* Cd2TeO (I-42d): ML-r²SCAN+rVV10 CBM effective mass 0.087 mₑ
* In<sub>2</sub>Ge<sub>2</sub>S<sub>3</sub> (#156): ML-r²SCAN+rVV10 CBM effective mass 0.32 mₑ
* NbCoBi3Cl3O7 (P-1): ML-r²SCAN CBM effective mass 9.7 mₑ
* B<sub>4</sub>Sb<sub>2</sub>S<sub>3</sub>O<sub>3</sub>F<sub>6</sub> (#1): ML-r²SCAN CBM effective mass 1.02 mₑ
* C<sub>26</sub>H<sub>36</sub>MnN<sub>2</sub>O<sub>14</sub> (#2): ML-r²SCAN+rVV10 CBM effective mass 6.9 mₑ
* C<sub>20</sub>H<sub>15</sub>NO<sub>3</sub> (#2): ML-r²SCAN+rVV10 CBM effective mass 7.5 mₑ
* SnAg<sub>3</sub>K<sub>3</sub>BAs<sub>9</sub> (#136): ML-r²SCAN CBM effective mass 0.40 mₑ
* Sr2Sc3Fe2CuO10 (P-1): ML-r²SCAN CBM effective mass 16.0 mₑ
* ThSnS4 (P2/m): ML-r²SCAN+rVV10 CBM effective mass 0.49 mₑ
* Sr4Al7SnTe15 (I4): ML-r²SCAN+rVV10 CBM effective mass 1.66 mₑ
* TaU<sub>3</sub>At<sub>4</sub>Se<sub>8</sub>I<sub>4</sub> (#2): ML-r²SCAN+rVV10 CBM effective mass 15.3 mₑ
* NbBa<sub>2</sub>Li<sub>3</sub>N<sub>4</sub> (#15): ML-r²SCAN CBM effective mass 1.24 mₑ
* Cs<sub>2</sub>Se<sub>2</sub>O<sub>7</sub> (#15): ML-r²SCAN CBM effective mass 0.72 mₑ
* HfSc<sub>2</sub>Cs<sub>2</sub>S<sub>6</sub> (#12): ML-r²SCAN+rVV10 CBM effective mass 0.72 mₑ
* CrCaKF<sub>6</sub> (#163): ML-r²SCAN+U+rVV10 CBM effective mass 33 mₑ
* Sn<sub>4</sub>H<sub>6</sub>NiS<sub>6</sub> (#14): ML-r²SCAN+rVV10 CBM effective mass 3.6 mₑ